film of orthorhombic InPO4(011) on cubic La2O3(110) by ML-r2SCAN+rVV10 with HSE06 band edges -> valence band offset ΔEv (positive if lower in the substrate) -1.3 eV
R3m InGaZnO4(11-20) on Fd-3m Ge(111) by ML-r2SCAN+rVV10 with HSE06 band edges -> valence band offset ΔEv (positive if lower in the substrate) -2.8 eV
film of orthorhombic CaTiO3(010) on α-SeO2(100) by ML-r2SCAN+rVV10 with HSE06 band edges -> valence band offset ΔEv (positive if lower in the substrate) 2.5 eV
film of SnSe(010) [Cmcm] on cubic SrTiO3(110) by ML-r2SCAN+rVV10 with HSE06 band edges -> valence band offset ΔEv (positive if lower in the substrate) 2.9 eV